Properties predicted by machine learning for possibly hypothetical materials

Calculations on BaCd₂Se₃ [Immm, No. 71] with ML-r2SCAN+rVV10 yield a vibrational free energy (100 K) of 9.9 meV/atom.